ML estimates for possibly hypothetical materials:

Formula & Symmetry & System & Functional & Migration barrier [eV] \\
\hline
cesium mercury fluoride CsHgF₃ & Pm3̄m & fluorine vacancy diffusion, ion charge: -1, path: the easiest & ML-r2SCAN on a learned potential's paths & 0.25 \\